Estimated by a model fitted to DFT

Task: estimate the ML-HSE result for an As_O-Ca_In pair in c-In2O3.
Answer: binding energy (positive if they attract) (Fermi level at mid-gap) 2.47 eV

Task: estimate the ML-predicted HSE result for a Cd_Ga-Hf_Ga pair in GaN.
Answer: binding energy (positive if they attract) (between neutral defects) 3.29 eV

Q: What does ML-predicted HSE give for a F_As-C_i pair in GaAs?
A: The binding energy (positive if they attract) (F_As(+1) + C_i(0) → F_As–C_i(+1)) is 1.94 eV.

Task: estimate the estimated HSE result for a F_i-Si_i pair in Si.
Answer: binding energy (positive if they attract) (F_i(-1) + Si_i(0) → F_i–Si_i(-1)) 1.66 eV